All values below are estimates from a machine-learned model of what the named method would give, not calculations or measurements. Some random noise has been added.

As for the Pt (001)/Li-terminated γ-LiAlO2-type LiAlO<sub>2</sub> (101) stack with 5.6 atoms of P per square nanometre between the layers (remark: this method failed a lab check: a work of adhesion's change between two substrates), the relaxed interfacial work of separation with ML-predicted r2SCAN+rVV10 comes out at 1.1 J/m2.
Applied to the S_Si substitutional defect sitting between the Re (hcp) film and the Si (111) surface (remark: an idealized interface), ML-predicted r²SCAN gives the segregation energy per atom (most stable interface position minus a position inside the semiconductor) as about -1.9 eV.
For the Te–Co complex (Te_C–Coᵢ) in 3C-carborundum, the binding energy E_b (neutral defects, isolated defects minus complex) expected from ML-predicted HSE is about 0.0 eV.
The ML-predicted HSE value of the binding energy of the complex for neutral pair from neutral constituents (isolated defects minus complex) for a defect pair of an Au interstitial defect and a Sb dopant on an O site in rutile TiO₂ (P4₂/mnm) is 0.39 eV.
The predicted trap binding energy (last interstitial only, all species neutral, positive if trapped) for a single Na interstitial added to a vacancy with two Te on neighbouring lattice sites in Ge (germanium), using ML-predicted HSE, is about 0.94 eV.
Using ML-predicted HSE, we find that the pair binding energy (positive if bound) for neutral pair from neutral constituents for interstitial C next to interstitial Na in diamond cubic Si (Fd-3m) is 1.32 eV.
ML-predicted r²SCAN predicts the relaxed work of adhesion for In (101) bonded to wurtzite-type ZnO (11-20) with S at a coverage of 1.33 ML in between (remark: not checked against measurements) to be 0.1 J/m2.
The pairing energy (neutral pair from neutral constituents, positive = bound) obtained with ML-predicted HSE for Cu on Si's site next to interstitial O in zinc-blende SiGe (F-43m, an ordered alloy) is 0.8 eV.
In the case of Se on the Si sublattice placed at the Nb<sub>3</sub>Pt-on-Si (001) interface (remark: an idealized interface), the interfacial segregation energy (energy at the preferred interface site, taking the semiconductor interior as zero) from ML-predicted r²SCAN is -2.1 eV.
For the interface between Cu (111) and molybdenum disilicide-type WSi<sub>2</sub> (001) containing 6.1 atoms/nm² of N (remark: this method has passed no lab check, and failed one on pairs that react), the relaxed work of separation (impurity left on the energetically preferred surface) expected from ML-predicted r2SCAN+rVV10 is 2.7 J/m2.
For a Na–Pd defect pair (Na_Ge–Pdᵢ) in diamond-cubic germanium, we find the ML-predicted HSE binding energy (positive if they attract) (between neutral defects) to be 2.66 eV.
Note that the ML-predicted r²SCAN segregation energy per dopant atom for the In_Ge substitutional defect at the interface between ErSi and Ge (110) (remark: an idealized interface) is -0.70 eV.
The ML-predicted HSE prediction for the pairing energy (neutral pair from neutral constituents, energy cost of separating the pair) of Bi on Si's site next to Re on Ge's site in zinc-blende SiGe (F-43m, an ordered alloy) is about 1.0 eV.
Modelling interstitial Ag next to interstitial Sc in β-Ga2O3 (C2/m) with ML-predicted HSE, one finds that the E_b (neutral pair from neutral constituents, isolated defects minus complex) is 0.0 eV.
